Values estimated by a neural network for real and hypothetical materials (not first-principles results).

ML-r2SCAN+rVV10 run on KSmTe4(001) surface [#125] (remark: 4f levels left out) finished: ionization energy = 1.54 eV
ML-r2SCAN+U run on Cr2SiS4 [#70], neutral V_Si center, Si-rich finished: defect formation enthalpy ΔH_f = 2.11 eV
ML-r2SCAN+rVV10 run on a-GeAsTe (atomic ratio Ge:As:Te = 27:44:29) (remark: a learned potential made the glass) finished: elastic modulus (E) = 29.3 GPa
ML-r2SCAN meta-GGA run on K4SiO4 [P21/c], (11-3) surface, from the bulk band edges finished: ionization energy = 3.17 eV